Estimates for ideal, clean interfaces

| Crystal | Functional | Remark | Work of separation [J/m²] |
|---|---|---|---|
| interface between Ir(001) and MoO₂(1̄01) | ML-predicted r2SCAN+rVV10 | this method has passed no lab check, and failed one on pairs that react | 2.4 |
| YB₆(111)/NbSe₂(0001) stack | ML-predicted r2SCAN+rVV10 | - | 0.9 |